Approximate values from a learned model.

When a Sb dopant on a Sn site (SbSn) in orthorhombic SrSnAs2 in #43 (in the growth that favours it most) is calculated with ML-r²SCAN with HSE06 band edges (remark: further charges may be stable), the E_form (E_F at midgap) is 0.81 eV.

When a H interstitial defect (H_i) in monoclinic strontium metaniobate is calculated with ML-DD-RSH-CAM (remark: further charges may be stable), the E(+/0) - E_VBM is 4.95 eV.

We ran ML-r2SCAN meta-GGA on Al4B7PW8 in I-42m and found that its ω_p is 2.89 eV.

When the cubic copper tantalum sulfide (110)/cubic sodium sulfide (110) heterointerface is calculated with ML-r²SCAN+rVV10 with HSE06 band edges, the valence band offset ΔE_v (positive if lower in Na2S) is 0.64 eV.

We ran ML-r2SCAN meta-GGA on SrPdPt2O6 in Cmmm and found that its bulk modulus B is 198 GPa.

We ran ML-HSE06 with spin-orbit coupling where it matters, averaged at 300 K, over all directions on orthorhombic AgMg2GaS4 in #31 and found that its direction-averaged hole mass from HSE06 is 1.98 m_e.

We ran ML-r²SCAN+rVV10 on melt-quenched amorphous Te0.41Ge0.31S0.28 (remark: a learned potential made the glass) and found that its formation energy is -0.08 eV/atom.

We ran ML-r2SCAN meta-GGA on tetragonal SrLaS2F in #123 and found that its bulk modulus B is 63 GPa.